Surrogate-model predictions

When P63/mmc ZrNi3(0001) on P42/mnm CoGa3(111) is calculated with estimated r²SCAN+rVV10, the work of interfacial separation is 3.2 J/m².

When HoRh (111) (Pm-3m)/InSb (111)B (F-43m) is calculated with estimated r²SCAN+rVV10 (remark: this method failed a lab check: work of separation), the work of interfacial separation is 2.68 J/m².

When MoS₂ (0001) (P6₃/mmc)/CaMg₂Sb₂ (0001) (P-3m1) is calculated with estimated r²SCAN+rVV10, the work of interfacial separation is 0.43 J/m².

When CuZn(110) on NaTaO3(120) (orthorhombic perovskite structure) is calculated with estimated r²SCAN+rVV10 (remark: this method failed a lab check: a work of adhesion's change between two substrates), the work of separation (WoS) is 0.55 J/m².

We ran estimated r²SCAN+rVV10 on RhSi (100) (P2₁3)/HfZrO₄ (001) (P-1) [baddeleyite (001)] (remark: this method failed a lab check: work of separation) and found that its work of interfacial separation is 1.17 J/m².

We ran estimated r²SCAN+rVV10 on LiTl (111) (Pm-3m)/NdB₆ (111) (Pm-3m) and found that its work of interfacial separation is 1.27 J/m².

We ran estimated r²SCAN+rVV10 on LaGa₂ (10-12) (P6/mmm)/Cu₂CdSiTe₄ (001) (I-42m) (remark: this method failed a lab check: work of separation) and found that its work of interfacial separation is 1.61 J/m².

When Sr (10-11) (P6₃/mmc)/AlAs (110) (F-43m) is calculated with estimated r²SCAN+rVV10 (remark: this method failed a lab check: work of separation), the work of interfacial separation is 1.33 J/m².

We ran estimated r²SCAN+rVV10 on a CuZn (110)/PtCoO₂ (11−20) stack (remark: this method has passed no lab check, and failed one on pairs that react) and found that its work of separation (WoS) is 2.35 J/m².

When Pd₇Se₄ (010) (P2₁2₁2)/GeS (001) (Pnma) is calculated with estimated r²SCAN+rVV10 (remark: this method failed a lab check: work of separation), the work of interfacial separation is 1.13 J/m².

When CuAl (11-2) (C2/m)/RbTbS₂ (10-14) (R-3m) is calculated with estimated r²SCAN+rVV10 (remark: this method failed a lab check: work of separation), the work of interfacial separation is 0.91 J/m².

We ran estimated r²SCAN+rVV10 on ZrN (100) (Fm-3m)/La (0001) (P6₃/mmc) and found that its work of interfacial separation is 2.05 J/m².

We ran estimated r²SCAN+rVV10 on Cmce Ga(001) on Fm-3m TiC(100) and found that its work of interfacial separation is 1.97 J/m².

We ran estimated r²SCAN+rVV10 on W (100) (Im-3m)/TbMg (100) (Pm-3m) and found that its work of interfacial separation is 3.49 J/m².

When Fm-3m LaS(100) on Ima2 Ba2In2O5(100) is calculated with estimated r²SCAN+rVV10 (remark: this method failed a lab check: work of separation), the work of interfacial separation is 2.25 J/m².

When Fd-3m C(111) on R-3m Bi2Te3(0001) is calculated with estimated r²SCAN+rVV10, the work of interfacial separation is 1.04 J/m².

When LiNbO₂ (0001) (P6₃/mmc)/LaFeO₃ (110) (Pnma) is calculated with estimated r²SCAN+rVV10, the work of interfacial separation is 1.62 J/m².

We ran estimated r²SCAN+rVV10 on P4/mmm NbRu(110) on P63/mmc Hf3Al3C5(0001) and found that its work of interfacial separation is 3.64 J/m².

When I4/mmm Pt2Si(100) on P6/mmm TiB2(0001) is calculated with estimated r²SCAN+rVV10, the work of interfacial separation is 5.03 J/m².

We ran estimated r²SCAN+rVV10 on P-421c Pd4S(100) on P3112 V6C5(0001) and found that its work of interfacial separation is 4.52 J/m².

When Pm-3m NdCd(110) on Fm-3m ZrN(100) is calculated with estimated r²SCAN+rVV10, the work of interfacial separation is 1.78 J/m².

We ran estimated r²SCAN+rVV10 on Cr₂AlC (10-10) (P6₃/mmc)/Y₅Ge₃ (10-10) (P6₃/mcm) and found that its work of interfacial separation is 2.09 J/m².

When TiC (100) (Fm-3m)/ZrRh₃ (100) (Pm-3m) is calculated with estimated r²SCAN+rVV10, the work of interfacial separation is 3.53 J/m².

When Im-3m Na(100) on Fm-3m LaN(100) is calculated with estimated r²SCAN+rVV10 (remark: this method failed a lab check: work of separation), the work of interfacial separation is 0.4 J/m².

We ran estimated r²SCAN+rVV10 on K₃OI (110) (Pm-3m)/GeTe (110) (Fm-3m) and found that its work of interfacial separation is 0.34 J/m².

We ran estimated r²SCAN+rVV10 on YSi₂ (001) (I4₁/amd)/LaCuOS (102) (P4/nmm) (remark: this method failed a lab check: work of separation) and found that its work of interfacial separation is 1.47 J/m².

We ran estimated r²SCAN+rVV10 on Sb₂Te (0001) (P-3m1)/Ba₃As₂O₈ (0001) (R-3m) (remark: this method failed a lab check: work of separation) and found that its work of interfacial separation is 0.22 J/m².

When V₅Si₃ (100) (I4/mcm)/Be (0001) (P6₃/mmc) is calculated with estimated r²SCAN+rVV10, the work of interfacial separation is 3.7 J/m².

We ran estimated r²SCAN+rVV10 on R32 Ni3Se2(10-11) on Pm-3m RbGeI3(100) (remark: this method failed a lab check: work of separation) and found that its work of interfacial separation is 0.38 J/m².

We ran estimated r²SCAN+rVV10 on Fm-3m Co2FeAl(100) on P6/mmm LaGa2(10-11) and found that its work of interfacial separation is 3.32 J/m².

When a CuAu (101)/BaSO₄ (100) stack is calculated with estimated r²SCAN+rVV10 (remark: this method failed a lab check: a work of adhesion's change between two substrates), the work of separation (WoS) is 0.49 J/m².

When BiOCl (001) (P4/nmm)/La₄Ti₃O₁₂ (10-14) (R-3) is calculated with estimated r²SCAN+rVV10, the work of interfacial separation is 0.36 J/m².